Estimates, from a fitted model

compound | ML-estimated high-frequency dielectric constant
Ga4Sn3, 27.7
Be3P2, 8.2
WS1.75Se0.25, 11.4
LiCaAs, 7.7
Cs0.06Li0.94Br, 3.01
K2BaSn2Se5S, 4.97
RuS4C4, 4.88
NaO6Si2Yb, 2.73
AuBr0.92Cl0.08, 5.4
Bi2EuO4, 5.2
La0.2Dy1.8O2CN2, 3.91
Ag2BaO4Sn, 4.32
thallium(III) chloride, 3.59
H4Zr, 7.3
La0.0512Pr0.5888In0.13Ga0.23N, 7.4
Al3Cd2S20Y9, 5.6